Zr$_{6}$RhAl$_{2}$ in P6/m, No. 175; ML-DFT (r2SCAN); atomization energy per atom 5.65 eV atom⁻¹
Sc$_{5}$O$_{4}$ in I4/m, No. 87; ML-DFT (r2SCAN); E$_{form}$ (SOC) -2.77 eV atom⁻¹
SiAsPbN2ClO2 in R3c; ML-r2SCAN shifted to the HSE06 gap; Δn(λ → ∞) 0.076
Ba$_{2}$NpO$_{2}$N$_{2}$ in I4/mmm, No. 139; ML-DFT (r2SCAN); in-plane electron effective mass m*$_{ab}$ 0.93 m_e